* AuSScSe (P3m1, #156): ML-vdW-DF3-opt2 formation enthalpy -1.08 eV/atom
* NaO₁₂P₃Sn₄ (R3c, #161): ML-r2SCAN meta-GGA B0 19.2 GPa
* (BeF₂)₂·CuF (Cm, #8): ML-r2SCAN+rVV10 shear modulus G 16.1 GPa
* InIr₈Lu₂Si₁₀Zr₄ (Amm2, #38): ML-PBEsol with spin–orbit coupling resistivity ρ at 300 K 68 uOhm cm